ML estimates for materials that may not exist

Within ML-r2SCAN+rVV10, the monoclinic Co1 O1(201) surface in P2, no. 3 is found to have an E_surf of 1.3 J/m^2.

Os₃Sn on top of a-SiO₂ was studied in ML-DFT-r2SCAN (remark: a learned potential made the glass; this method failed a lab check), where its metal gate effective work function equals 4.4 eV.

Within ML-r2SCAN+rVV10, Tl (0001)/baddeleyite-structured HfO₂ (001) (remark: this method failed a lab check) is found to have an interface separation energy of 0.5 J/m^2.

78SiO₂·16.5Y₂O₃·5.5La₂O₃ glass was studied in an ML model of a learned potential, where its mass per unit volume equals 3.5 g cm⁻³.

91.3TiO₂·8.7Ta₂O₅ glass was studied in ML-r2SCAN+rVV10 (remark: a learned potential made the glass), where its density (d) equals 4.7 g cm⁻³.

Within ML-DFT-r2SCAN, rhombohedral Sc1 Te8 Zr4 in R3̄m, no. 166 is found to have a heat of formation of -1.1 eV per atom.

Within ML-r2SCAN+rVV10 with HSE06 band edges, the point defect In_S in orthorhombic Ba2 Bi1 In1 S5 in Cmc2₁, no. 36 (in the growth that favours it most) (remark: further charges may be stable) is found to have a formation energy ΔE_f with the Fermi level at the center of the bandgap of 2.6 eV.

Within ML-DFT-r2SCAN, cubic Ba6 Fe2 Ga2 Mo3 Pd3 in Im3̄m, no. 229 is found to have a bulk elastic modulus of 41 GPa.

Within ML-DFT-r2SCAN, trigonal Ge3 Np2 O16 W3 in P3̄m1, no. 164 is found to have an isotropic average of the lattice thermal conductivity tensor at 300 K without isotopic disorder (phonon Boltzmann equation, r2SCAN meta-GGA) of 6 W/mK.

Within ML-r2SCAN+U, Sr12TiMn3Ge2O24 in P21/m is found to have an electron effective mass m* of 1.7 m₀.

Within ML-r2SCAN+rVV10 with HSE06 band edges, Pb (111)/MoSe₂ monolayer (remark: this method failed a lab check) is found to have a Φ_Bn of 0.5 eV.

the tetragonal Li1 P7(001) surface in P4/nmm, no. 129 was studied in ML-DFT-r2SCAN, where its E_surf equals 0.1 J/m^2.